These calculated values have been blurred a little, so none is exact

* monoclinic HfO2, Y on the Hf site beside Ta in place of one Hf atom: approximate HSE06 E_B (neutral) 4.64 eV
* zinc-blende GaP (F-43m), substitutional Zn on the Ga site next to the Zn_Ga substitutional defect: approximate HSE06 binding energy for Zn_Ga(-1) + Zn_Ga(-1) + 2 h⁺ → Zn_Ga–Zn_Ga(0) 0.11 eV
* α-GaN, Al_Ga-Ca_Ga complex: approximate HSE06 binding energy for Al_Ga(0) + Ca_Ga(0) → Al_Ga–Ca_Ga(0) -0.01 eV
* wurtzite AlN, first-neighbour pair formed by C substituting for N and Zn on the Al sublattice: approximate HSE06 binding energy for all-neutral constituents 1.14 eV
* HfZrO4 (Pc), complex of substitutional Mg on the Hf site and one La atom in place of a host Hf atom at nearest-neighbour separation, an ordered alloy: approximate HSE06 (remark: the host may rearrange around La_Hf–Mg_Hf(+1); the host may rearrange around Mg_Hf(+1); a lower state of Mg_Hf(+1) may be missing) binding energy for La_Hf(0) + Mg_Hf(+1) → La_Hf–Mg_Hf(+1) 1.25 eV
* wurtzite BeO, V_Be-V_Be complex: approximate HSE06 (remark: v_Be–v_Be can rearrange into a lower defect) binding energy (positive if they attract) (v_Be(0) + v_Be(0) → v_Be–v_Be(0)) 0.83 eV
* InGaZnO4 (P2/m), nearest-neighbor pair of a W_In substitution and Li on the Zn site, an ordered alloy: approximate HSE06 binding energy (positive if they attract) (Li_Zn(-1) + W_In(+1) → Li_Zn–W_In(0)) 0.32 eV
* alpha-quartz SiO2 (P3221), Ga on Si's site next to Ga on Si's site: approximate HSE06 energy released by the reaction Ga_Si(0) + Ga_Si(0) → Ga_Si–Ga_Si(0) 0.53 eV
* cuprite (Cu2O), Mg atom occupying a Cu site paired with a H atom at an interstitial site: approximate HSE06 (remark: the host may rearrange around Mg_Cu–H_i(0); the host may rearrange around H_i(-1)) binding energy (positive if they attract) (Mg_Cu(+1) + H_i(-1) → Mg_Cu–H_i(0)) 1.65 eV
* diamond-cubic Ge (Fd-3m), Ga substituting for Ge paired with substitutional In on the Ge sublattice: approximate HSE06 binding energy of the complex formed via Ga_Ge(-1) + In_Ge(-1) + h⁺ → Ga_Ge–In_Ge(-1) -0.17 eV
* sphalerite-type CdTe, Ag on Cd's site next to interstitial H: approximate HSE06 binding energy (positive if they attract) (Ag_Cd(-1) + H_i(+1) → Ag_Cd–H_i(0)) 0.17 eV
* zinc-blende SiGe (F-43m), P in place of one Si atom next to an extra, interstitial H atom, an ordered alloy: approximate HSE06 (remark: P_Si–H_i(+2) can rearrange into a lower defect; P_Si(+1) can rearrange into a lower defect) pair binding energy (P_Si(+1) + H_i(+1) → P_Si–H_i(+2)) -0.05 eV
* hexagonal La2O3 (P-3m1), Sr_La-Sr_La complex: approximate HSE06 (remark: the host may rearrange around Sr_La–Sr_La(+1); a lower state of Sr_La–Sr_La(+1) may be missing; the host may rearrange around Sr_La(+1)) binding energy (positive if they attract) (Sr_La(0) + Sr_La(+1) → Sr_La–Sr_La(+1)) 1.63 eV
* diamond cubic Si (Fd-3m), B on Si's site next to C on Si's site: approximate HSE06 binding energy of the neutral pair -0.72 eV
* zircon-type ZrSiO4, one Al atom in place of a host Si atom as a nearest neighbour of a single O vacancy: approximate HSE06 reaction energy gain for Al_Si(-1) + v_O(+1) → Al_Si–v_O(0) 0.86 eV
* zinc-blende GaSb, Si on Sb's site next to a vacancy of Ga: approximate HSE06 (remark: Si_Sb–v_Ga can rearrange into a lower defect) binding energy (positive if they attract) (between neutral defects) -0.39 eV